Calculated results with some random noise added

aluminium nitride, boron–boron defect pair (B_Al–B_Al) by approximate HSE06 (remark: some electrons of B_Al–B_Al(-2) may be the host's own) -> (0/2-) defect level below the bottom of the conduction band 0.97 eV
wurtzite ZnO in P63mc, Sn on Zn's site next to a vacancy of O by approximate HSE06 (remark: Sn_Zn–v_O(+4) may not be converged) -> (4+/2+) defect level below the bottom of the conduction band 2 eV